Learned estimates of DFT results for materials that may not exist (not calculations).

ML-HSEsol gives LiAlGe₂P₄ (#82) (remark: without LO-TO splitting) a top zone-centre optical mode of 466 cm⁻¹.